These calculated values have been blurred a little, so none is exact.

Question: For the Al-Li pair (AlZn–LiZn) in InGaZnO$_4$ (IGZO) (P2/m, an ordered alloy), what is the E(+1/0) - E$_{VBM}$ in approximate PBE0? Answer: about 0.73 eV.
Approximate HSE06 puts the E(+1/0) - E$_{VBM}$ for the Mg-Si pair (MgAl–SiAl) in alpha-alumina at about 0.84 eV.
Within approximate PBE0, the E(+2/0) - E$_{VBM}$ for the Sr-W pair (SrHf–WHf) in ordered Hf$_{0.5}$Zr$_{0.5}$O$_2$ (Pc, an ordered alloy) (remark: the host may rearrange around Sr_Hf–W_Hf(+2)) comes to about 1.7 eV.
For the E(0/−1) - E$_{VBM}$ of the Y-Zr pair (YAl–ZrAl) in wurtzite aluminum nitride, approximate HSE06 yields 4.66 eV.
Question: For the N-vacancy pair (NO–VO) in rhombohedral perovskite lanthanum aluminate, what is the E(+1/0) - E$_{VBM}$ in approximate r2SCAN? Answer: 2.76 eV.
Within the approximate r2SCAN approximation, the E(+2/+1) - E$_{VBM}$ for Mg on Si's site next to a vacancy of Si in 4H-SiC (P63mc) (remark: Mg_Si–v_Si(+2) can rearrange into a lower defect; Mg_Si–v_Si can rearrange into a lower defect; at or just beyond a band edge in HSE06) takes the value about 0.2 eV.
As for the C-O pair (CSi–ON) in β-silicon nitride (P6$_3$/m), the E(+1/0) - E$_{VBM}$ with approximate HSE06 comes out at 3.2 eV.
